Surrogate-model predictions

Compound	Functional	Remark	Work of separation [J/m²]
cubic LaMg (111)/hexagonal Pd2Si (0001) interface	ML-r²SCAN+rVV10	-	3
cubic Ti3AlN (110)/hexagonal Mn5Ge3 (10-10) interface	ML-r²SCAN+rVV10	-	3.8
orthorhombic Ag2BaSnSe4 (001)/tetragonal Ba3SiO5 (001) interface	ML-r²SCAN+rVV10	-	0.9
cubic HfIr3 (110)/rhombohedral LaAlO3 (11-20) interface	ML-r²SCAN+rVV10	this method failed a lab check: work of separation	2.3